Machine-learning estimates, not calculations

## film of NbN (10-11) [P-6m2] on BiTi8O7 (010) [Cmmm]
ML-r²SCAN+rVV10 results
work of separation: 3.2 J/m²

## film of Zr (10-10) [P6_3/mmc] on SiSe2 (110) [Ibam]
ML-r²SCAN+rVV10 results
remark: this method failed a lab check: work of separation
work of separation: 2.6 J/m²

## P4/mcc NbTe4(100) on C2/m CuNbO3(110)
ML-r²SCAN+rVV10 results
remark: this method failed a lab check: work of separation
work of separation: 0.49 J/m²

## film of P2O5 (100) [Pnma] on AlGaAs2 (112) [P-4m2] [zincblende (110)]
ML-r²SCAN+rVV10 results
work of separation: 0.24 J/m²